{"formula": "Sr4Zr3O10", "sg": "Pbca", "case": "(001) surface", "xc": "ML-DFT (r2SCAN)", "ionization potential (IP) [eV]": 4.42}
{"formula": "Sr3Bi2Se6", "sg": "C2/m", "case": "(010) surface, from the bulk band edges", "xc": "ML-r2SCAN+rVV10", "ionization potential (IP) [eV]": 4.88}
{"formula": "SiO2(001) (I-42d) grown on Sr2TiO4(001)", "xc": "ML-r2SCAN+rVV10 with HSE06 band edges", "VBM of SiO2 relative to Sr2TiO4 [eV]": -2.04}
{"formula": "Ca3Cd(O2)4", "sg": "P2", "xc": "ML-hybrid DFT (HSE06)", "estimated band-gap energy [eV]": 4.58}
{"formula": "amorphous germanium indium zirconium oxide (In/(Ge+In+Zr) = 0.39, Zr/(Ge+In+Zr) = 0.14)", "xc": "ML-r2SCAN with HSE06's shift", "remark": "a learned potential made the glass; this method failed a lab check", "estimated optical gap E_opt from Tauc extrapolation [eV]": 3.50}
{"formula": "Nb3VMn8", "sg": "P1", "xc": "ML-DFT (r2SCAN)", "bulk modulus [GPa]": 98}
{"formula": "ZrBeMnZn", "sg": "F-43m", "xc": "ML-DFT (r2SCAN)", "estimated band-gap energy [eV]": 0.00}
{"formula": "YAgSe2", "sg": "P2_12_12_1", "case": "interstitial H atom, in the growth limit that most favours this defect", "xc": "ML-r2SCAN with HSE06 band edges", "remark": "further charges may be stable", "defect formation energy E^f for a mid-gap Fermi level [eV]": 1.79}
{"formula": "R-3m KLuS2(10-14) on Cmcm AgCuS(010)", "xc": "ML-r2SCAN+rVV10", "remark": "this method failed a lab check", "work of separation W_sep [J/m2]": 0.45}
{"formula": "NaSnSb", "sg": "P6_3mc", "case": "migration of the Sn vacancy, path: the easiest", "xc": "ML-r2SCAN+rVV10 on a learned potential's paths", "diffusion barrier [eV]": 0.71}
{"formula": "Bi2Mo3O12", "sg": "P4_332", "case": "O interstitial", "xc": "ML-hybrid DFT (HSE06)", "remark": "further charges may be stable", "(+/0) charge transition level above the VBM [eV]": 1.33}
{"formula": "Sc(BBr4)3", "sg": "P6_3/m", "xc": "ML-DFT (r2SCAN)", "shear modulus μ [GPa]": 3.92}
{"formula": "Be5Sb2Te4", "sg": "C222_1", "case": "(150) surface", "xc": "ML-r2SCAN+rVV10", "surface energy σ [J/m2]": 0.63}
{"formula": "Be3Al3N5", "sg": "P-1", "case": "neutral N monovacancy, N-rich limit", "xc": "ML-DFT (r2SCAN)", "E_f [eV]": 5.38}
{"formula": "amorphous SiO2/HfO2 with an oxide layer of 50% Ba and 50% Sc, at 3.6×10¹⁴ cations/cm²", "xc": "ML-DFT (r2SCAN)", "remark": "a learned potential made the glass; this method failed a lab check; the HfO2 is largely crystalline", "threshold voltage shift [V]": -0.869}
{"formula": "Pnnm CaCl2(010) on Fm-3m PbS(100), fit 2", "xc": "ML-r2SCAN+rVV10 with HSE06 band edges", "VBM of CaCl2 relative to PbS [eV]": -3.35}
{"formula": "AuZn on ZnS(110)", "xc": "ML-DFT (r2SCAN)", "interface energy [J/m2]": 0.84}
{"formula": "SnTe15O32", "sg": "Cm", "xc": "ML-DFT (r2SCAN)", "r2SCAN electronic dielectric constant": 4.79}
{"formula": "Li2H7C3O9", "sg": "C2/m", "xc": "ML-DFT (r2SCAN)", "shear modulus μ [GPa]": 13.0}
{"formula": "La2Cd2Ga15Co12Sn3", "sg": "P-4m2", "xc": "ML-DFT (r2SCAN)", "plasma frequency ωp [eV]": 2.35}
{"formula": "AuIn2(111)/monolayer MoSe2 junction", "xc": "ML-r2SCAN+rVV10 with HSE06 band edges", "remark": "this method failed a lab check", "Schottky barrier height for electrons [eV]": 0.61}
{"formula": "TiAl(101) on La2SiO5(−101) (X1 oxyorthosilicate structure)", "xc": "ML-r2SCAN+rVV10 with HSE06 band edges", "Schottky barrier height for electrons [eV]": 1.96}
{"formula": "monazite-type PrVO4", "xc": "ML-DFT (r2SCAN)", "remark": "without LO-TO splitting", "highest Γ-point phonon frequency [cm⁻¹]": 919}
{"formula": "Al5As3S3", "sg": "Pmm2", "case": "Mg-for-Al substitution", "xc": "ML-hybrid DFT (HSE06)", "remark": "further charges may be stable", "acceptor ionization energy (0/-) [eV]": 0.58}
{"formula": "Y4GaPTe2", "sg": "P2/m", "case": "(100) surface", "xc": "ML-r2SCAN+rVV10", "surface energy σ [J/m2]": 0.85}
{"formula": "Mo2CH", "sg": "P-3m1", "xc": "ML-r2SCAN+rVV10, quasi-harmonic to first order", "r²SCAN orientation-averaged coefficient of linear thermal expansion at 300 K [×10⁻⁶ K⁻¹]": 6.5}
{"formula": "Fm-3m Pt(100) on P-3m1 CaMg2Bi2(0001)", "xc": "ML-r2SCAN+rVV10", "remark": "this method failed a lab check", "work of separation W_sep [J/m2]": 2.73}
{"formula": "TiTa3S2", "sg": "P4/nmm", "xc": "ML-DFT (r2SCAN)", "shear modulus μ [GPa]": 46.6}
{"formula": "ZrO2 with a Ga3Mg metal gate", "xc": "ML-DFT (r2SCAN)", "remark": "a learned potential made the glass; this method failed a lab check", "effective work function [eV]": 3.67}
{"formula": "Ba", "sg": "P6_3/mmc", "case": "dilute Bi impurity", "xc": "ML-DFT (r2SCAN)", "solution enthalpy referenced to the pure solute element [eV]": -2.11}
{"formula": "SnO2(100) grown on GdGaO3(001), fit 2", "xc": "ML-r2SCAN+rVV10 with HSE06 band edges", "remark": "4f levels left out", "VBM of SnO2 relative to GdGaO3 [eV]": 0.19}
{"formula": "Ba2Pd7FeP3", "sg": "I-4m2", "xc": "ML-DFT (r2SCAN)", "estimated band-gap energy [eV]": 0.00}